At the ML-r²SCAN+rVV10 with HSE06 band edges level, Pmmn Ag3Sn(100) on Fm-3m Na2Te(111) (remark: this method failed a lab check) shows a Schottky barrier height for electrons of 1.20 eV.